ML estimates for possibly hypothetical materials (not first-principles results):

We ran ML-r2SCAN meta-GGA on Cu₉PdRh₂ [P4/mmm] and found that its interband ε2 (1.25 eV) is 29. When rhombohedral lanthanum aluminate (01-12) covered by cubic LaMg(100), lattice match 3 is calculated with ML-r²SCAN+rVV10, the shortest distance across is 2.2 Å. We ran ML-r2SCAN meta-GGA on ordered Al₀.₆₂₅In₀.₃₇₅ [C2/c] and found that its density is 4.8 g/cm³. When Fe₃Li₅O₈ [C2] is calculated with ML-r²SCAN+U shifted to the HSE06 gap, the direct absorption at 589 nm is 2 per μm. When CdCu₂Te₃O₈Br₂ [P2/c] is calculated with ML-r²SCAN+U+rVV10, the largest spin moment within a sphere is 0.7 μB. When F on Se's site in CsBSe2 [Pna21] (in the growth that favours it most) is calculated with ML-r²SCAN with HSE06 band edges (remark: further charges may be stable), the formation energy with Fermi level at valence band top (charge 0) is 2.2 eV. We ran ML-r²SCAN+rVV10 on Co(CH4N2Se)2(SeCN)2 [C2/m] and found that its electron density of states mass is 8 m_e. When Ta₅As₅Ge₆ [Amm2] is calculated with ML-r2SCAN meta-GGA, the volume is 17 Å³ per atom.